Surrogate-model predictions

orthorhombic IrSi(011) on an AlB2-type YSi2(11-20) substrate by ML-r2SCAN+rVV10 → work of separation 2.28 J/m²
α-MoB(001) on a rhombohedral Sb(0001) substrate by ML-r2SCAN+rVV10 → work of separation 1.4 J/m²
hexagonal Co(10-10) on a β-WP2(021) substrate by ML-r2SCAN+rVV10 → work of separation 3.12 J/m²
fcc Al(110) on a hexagonal Nb2GaC(10-10) substrate by ML-r2SCAN+rVV10 → work of separation 2.12 J/m²
bcc Ta(110) on a spinel Mg2GeO4(110) substrate by ML-r2SCAN+rVV10 (remark: this method failed a lab check: work of separation) → work of separation 2.8 J/m²
orthorhombic SrNbO3(010) on a chalcopyrite CuBS2(110) substrate by ML-r2SCAN+rVV10 (remark: this method failed a lab check: work of separation) → work of separation 1.09 J/m²
hexagonal Sc5Si3(10-10) on a monoclinic BiScO3(010) substrate by ML-r2SCAN+rVV10 (remark: this method failed a lab check: work of separation) → work of separation 3.84 J/m²
tetragonal TiAl(110) on a tetragonal FePt(100) substrate by ML-r2SCAN+rVV10 → work of separation 4.83 J/m²